A fitted model's guesses (not calculations).

Calculations on La5Y12Sn13Pt3 [No. 225] with ML-r²SCAN yield a shear modulus of 38.3 GPa.
Calculations on the (021) face of RbAgF2 [No. 63] (from the bulk band edges) with ML-r²SCAN+rVV10 yield an ionization energy of 4.70 eV.
Calculations on the (013) face of WNi2 [No. 71] with ML-RPBE yield a work function of 4.87 eV.
Calculations on Ba7MnFe6F34 [C2/m] (at 300 K) with ML-r²SCAN+U yield an isotopically pure lattice thermal conductivity of 1.08 W/(m K).
Calculations on Ni3Ga2Al [No. 1] with ML-r²SCAN yield an estimated band gap of 0.00 eV.
With ML-r²SCAN+rVV10, we obtain for amorphous Te47Ta32N13Ba8 oxide (remark: a learned potential made the glass) a Young's modulus of 55 GPa.
Calculations on amorphous silicon lanthanum oxynitride (Si0.88La0.12O0.262N1.118) with ML-r²SCAN with HSE06's shift (remark: a learned potential made the glass; this method failed a lab check) yield an estimated Tauc gap of 4.49 eV.
Calculations on ZrW2 on AlN(10-10) with ML-r²SCAN with HSE06 band edges (remark: this method failed a lab check) yield an electron barrier of 2.63 eV.
With ML-r²SCAN with HSE06 band edges, we obtain for a missing calcium atom (v_Ca) in MgCa4O5 [No. 127] (at the chemical potential limit most favorable to the defect) (remark: further charges may be stable) a formation energy with Fermi level in mid gap of -0.38 eV.
With an ML model of a dielectric-dependent hybrid+SOC, we obtain for a β-Al0.25In0.5Ga1.25O3/β-Al1.25In0.5Ga0.25O3 heterostructure, strained to β-Al1.5Ga0.5O3 (−201) (remark: this method failed a lab check) a hole barrier from the first layer into the second of 0.28 eV.
Calculations on YInO3/SrSnO3 on Y0.5Bi0.5Ga0.75Lu0.25O3(001) with an ML model of a dielectric-dependent hybrid+SOC (remark: this method failed a lab check) yield a hole barrier from the first layer into the second of 1.01 eV.
With ML-r²SCAN+U+rVV10, we obtain for RbPbGdCl6 [No. 149] a mean electron effective mass of 27.6 m_e.
Calculations on TmGeTe [P4/nmm] with ML-optB86b-vdW (remark: 4f levels left out) yield an estimated band gap of 0.00 eV.
Calculations on the (110) face of TaNb2Te6 [No. 12] with ML-RPBE yield a work function of 4.62 eV.
With ML-r²SCAN, we obtain for Zr8O3N2 [C2/m] a plasma frequency of 2.32 eV.
With ML-r²SCAN+rVV10, we obtain for a TiSi2-type RuAl2 (101)/hexagonal WC (10-10) junction, lattice match 2 (remark: this method failed a lab check) a work of separation of 3.86 J/m².